* MgZn7 in Fm-3m, no. 225: ML-r2SCAN predicted band gap 0.00 eV
* In0.4375Al0.3125Ga0.25P/Al0.9375Ga0.0625As0.625Sb0.375 on InP(001): ML-HSE06 with spin–orbit coupling (remark: this method failed a lab check) hole barrier from the first layer into the second -0.37 eV
* Ho/ZnO(000-1) stack: ML-r2SCAN interface energy -7.10 J/m²
* Ti4Be5CuIr3W4 in Cm, no. 8: ML-r2SCAN energy of formation -0.40 eV/atom
* Ac2(CN2)O2 in C2/m, no. 12: ML-r2SCAN hole mass 2.39 m_e
* (11-20) LaHf2Co9 surface in R-3m, no. 166: ML-r2SCAN work function 3.83 eV
* (041) BaAu4Si2 surface in Cmmm, no. 65: ML-r2SCAN surface energy 0.70 J/m2
* ZrHg3 in Pm-3m, no. 221: ML-r2SCAN phonon-limited resistivity at 300 K 40.2 μΩ cm
* Nb(110) bonded to Sn-terminated SrSnO3(010): ML-r2SCAN+rVV10 with HSE06 band edges electron barrier 0.13 eV
* amorphous Ga–Sn–P–O (15.4 at.% Ga, 14.4 at.% Sn, 5.3 at.% P and 65 at.% O): ML-r2SCAN+rVV10 (remark: a learned potential made the glass) density 5.36 g/cm³
* SrHf3Ni2As in I41md: ML-r2SCAN bulk modulus 96 GPa
* Zn3CdHg2TeS5 in Cmc2_1, no. 36, temperature: 300: ML-r2SCAN mean lattice thermal conductivity with one isotope of each element at 300 K by the Boltzmann equation in r2SCAN 1.23 W/(m K)
* MgGa2Te4 (2L): ML-r2SCAN+rVV10 (remark: this method failed a lab check) work of separation 0.243 J/m²
* Li14Al2Bi2MoO17 in C2, no. 5, at 300 kelvin: ML-r2SCAN isotopically pure lattice thermal conductivity 2.56 W/(m K)
* amorphous Si–Y–P–O (19 at.% Si, 7.3 at.% Y, 7 at.% P and 66.6 at.% O): ML-r2SCAN with HSE06's shift (remark: a learned potential made the glass; this method failed a lab check) predicted Tauc gap 6.86 eV
* Zn2MgTeO6 in C2/m, no. 12, Mg-site vacancy, at the allowed chemical potentials that minimize its formation energy: ML-r2SCAN with HSE06 band edges (remark: further charges may be stable) formation energy with Fermi level in mid gap 3.08 eV
* Fe2MnSn in I4mm, no. 107, Fe and Mn on each other's sites, charge: 0: ML-r2SCAN energy to exchange two nearby atoms 0.15 eV
* Mg5Zn2O7 in C2/m, temperature: 300: ML-r2SCAN mean lattice thermal conductivity with one isotope of each element at 300 K by the Boltzmann equation in r2SCAN 13.9 W/(m K)
* amorphous Fe69P15Co16: ML-r2SCAN (remark: a learned potential made the glass) formation energy -0.07 eV/atom
* Zr2NbSb in P4/mmm: ML-r2SCAN energy of formation -0.45 eV/atom
* Ni2ZrSnO6 in R3, no. 146: ML-r2SCAN+U (remark: without LO-TO splitting) top optical phonon 703 cm-1
* Ba2NiGa6 in C2/m, no. 12: ML-r2SCAN energy of formation -0.38 eV/atom
* amorphous Ga–Sn–B–O (14.3 at.% Ga, 12 at.% Sn, 11.3 at.% B and 62.4 at.% O): ML-r2SCAN+rVV10 (remark: a learned potential made the glass) density 5.00 g/cm³
* Y5NbSe4 in Immm, (012) surface: ML-r2SCAN work function 2.85 eV